Output of a DFT surrogate for materials that may not exist

a film of Sn(100) on rutile-structured GeO2(110) was studied in ML-r2SCAN+rVV10 with HSE06 band edges, where its barrier height ΦBn equals 0.53 eV.

a film of Be(0001) on LiGaO2(010) was studied in ML-r2SCAN+rVV10 with HSE06 band edges, where its barrier height ΦBn equals 1.15 eV.

Within ML-r2SCAN+rVV10 with HSE06 band edges, a film of Cr(110) on SnO2(101) is found to have a barrier height ΦBn of -0.37 eV.

Within ML-r2SCAN+rVV10 with HSE06 band edges, a film of Au(111) on Mg-terminated KMgF3(001) is found to have a barrier height ΦBn of 5.48 eV.

a film of Hf(0001) on AlF3(01−12) was studied in ML-r2SCAN+rVV10 with HSE06 band edges, where its barrier height ΦBn equals 2.77 eV.

a film of Al3Sc(111) on YTaO4(010) was studied in ML-r2SCAN+rVV10 with HSE06 band edges, where its barrier height ΦBn equals 0.84 eV.

Nb(110) on BaSO4(100) (baryte structure) was studied in ML-r2SCAN+rVV10 with HSE06 band edges, where its barrier height ΦBn equals 2.59 eV.

a film of Ca(111) on YF3(111) was studied in ML-r2SCAN+rVV10 with HSE06 band edges, where its barrier height ΦBn equals 2.35 eV.

V(110) on Li2O(111) (antifluorite structure) was studied in ML-r2SCAN+rVV10 with HSE06 band edges, where its barrier height ΦBn equals 3.84 eV.

Within ML-r2SCAN+rVV10 with HSE06 band edges, CuAu(101) on ZrO2(001) (baddeleyite structure) is found to have a barrier height ΦBn of 1.46 eV.

a film of RuAl(110) on Al2SiO5(001) was studied in ML-r2SCAN+rVV10 with HSE06 band edges, where its barrier height ΦBn equals 3.54 eV.

Within ML-r2SCAN+rVV10 with HSE06 band edges, a film of TiN(001) on tetragonal zirconia-structured HfO2(001) is found to have a barrier height ΦBn of 1.25 eV.

a film of Pt(001) on ZrSiO4(101) was studied in ML-r2SCAN+rVV10 with HSE06 band edges, where its barrier height ΦBn equals 3.61 eV.

a film of TiN(001) on YOF(0001) was studied in ML-r2SCAN+rVV10 with HSE06 band edges, where its barrier height ΦBn equals 1.46 eV.

a film of Sn(100) on LaAlO3(10−14) was studied in ML-r2SCAN+rVV10 with HSE06 band edges, where its barrier height ΦBn equals 1.38 eV.

Within ML-r2SCAN+rVV10 with HSE06 band edges, a film of Bi(0001) on YF3(001) is found to have a barrier height ΦBn of 4.44 eV.